Estimates, from a fitted model

For each compound: ML-estimated band gap [eV]; ML-estimated melting point [K]; ML-estimated high-frequency dielectric constant
YP₃ | 0.87 1500 11.6
BH₂C₄O₃ | 4.34 500 2.59
Na₅Sb(PSe₃)₄ | 2.03 730 5.5
GaN₀.₉₉₉₉C₀.₀₀₀₁ | 3.37 2500 5.1
cobalt tetraphosphide (CoP₄) | 0.25 1400 17.1
Tm₁.₂Mn₀.₈O₃ | 1.40 2200 4.65
Ga₁.₇₅Bi₀.₂₅O₃ (C2/m) | 3.85 1600 4.13
scandium tellurate (Sc₂TeO₆) (Pbcn) | 4.28 2200 3.92
BiVS₄ | 0.83 1100 11.5
Cd0.55Zn0.45O | 2.85 1600 4.56
MnTeO₄ | 2.52 1400 3.78
MnZr₂S₆ (P-3m1) | 1.48 1500 8.7
Sr₂GeS₄ | 3.11 1500 4.71
Ca₂GdAlTe₅ | 1.53 1400 7.5
Sr2CaHoB5O12 | 6.30 1600 2.90
KCu₀.₉Ag₀.₁SnSe₃ | 1.26 890 6.9
ScAsH₄O₆ | 5.53 880 2.76
LiBi3(BrO2)2 | 2.96 1000 5.4
Bi₁.₇Sc₀.₃O₃ | 2.96 1300 5.9
KGeAuSe₃ | 1.90 830 6.3
Bi₂₅BO₃₉ | 3.04 1100 5.9
Al₀.₆In₀.₄N | 3.23 2100 4.86
Bi₂Te₀.₅₇Se₂.₄₃ | 0.28 960 24.8
CsPb₂Cl₃.₅Br₁.₅ | 4.12 740 4.04